Q: What does ML-r2SCAN+rVV10 with HSE06 band edges give for monolayer SnS2 on Os(10-10) (remark: this method failed a lab check)?
A: The φ_Bn is 0.84 eV.

Task: estimate the ML-r2SCAN+rVV10 with HSE06 band edges result for monolayer h-BN on VN(100) (remark: this method failed a lab check).
Answer: φ_Bn 2.41 eV

Task: estimate the ML-r2SCAN+rVV10 with HSE06 band edges result for monolayer WSi2N4 on Ru(10-11) (remark: this method failed a lab check).
Answer: φ_Bn 0.61 eV

Q: What does ML-r2SCAN+rVV10 with HSE06 band edges give for the Mo(111)/monolayer Bi₂Se₃ contact (remark: this method failed a lab check)?
A: The φ_Bn is -0.56 eV.

Task: estimate the ML-r2SCAN+rVV10 with HSE06 band edges result for the PdBi₂/monolayer SnSe contact (remark: this method failed a lab check).
Answer: φ_Bn 0.60 eV

Q: What does ML-r2SCAN+rVV10 with HSE06 band edges give for monolayer PdSe2 on Al(111) (remark: this method failed a lab check)?
A: The φ_Bn is 0.93 eV.

Task: estimate the ML-r2SCAN+rVV10 with HSE06 band edges result for the Rh(110)/monolayer BiOI contact (remark: this method failed a lab check).
Answer: φ_Bn -0.43 eV

Q: What does ML-r2SCAN+rVV10 with HSE06 band edges give for the Rh(111)/monolayer GeS contact (remark: this method failed a lab check)?
A: The φ_Bn is 0.89 eV.

Task: estimate the ML-r2SCAN+rVV10 with HSE06 band edges result for the TiC(100)/monolayer MoSi₂N₄ contact (remark: this method failed a lab check).
Answer: φ_Bn 0.77 eV

Q: What does ML-r2SCAN+rVV10 with HSE06 band edges give for the Ag(110)/monolayer GaTe contact (remark: this method failed a lab check)?
A: The φ_Bn is 0.39 eV.

Task: estimate the ML-r2SCAN+rVV10 with HSE06 band edges result for monolayer MoS2 on Y(0001) (remark: this method failed a lab check).
Answer: φ_Bn 0.53 eV

Task: estimate the ML-r2SCAN+rVV10 with HSE06 band edges result for the TiS₂/monolayer PdS₂ contact (remark: this method failed a lab check).
Answer: φ_Bn 1.59 eV

Task: estimate the ML-r2SCAN+rVV10 with HSE06 band edges result for the ZrSiS/monolayer HfSe₂ contact (remark: this method failed a lab check).
Answer: φ_Bn 0.28 eV

Task: estimate the ML-r2SCAN+rVV10 with HSE06 band edges result for the NiAl(110)/monolayer MoTe₂ contact (remark: this method failed a lab check).
Answer: φ_Bn 0.54 eV

Q: What does ML-r2SCAN+rVV10 with HSE06 band edges give for the VN(100)/monolayer MoS₂ contact (remark: this method failed a lab check)?
A: The φ_Bn is 0.22 eV.

Q: What does ML-r2SCAN+rVV10 with HSE06 band edges give for the Ta(110)/monolayer GaTe contact (remark: this method failed a lab check)?
A: The φ_Bn is 0.71 eV.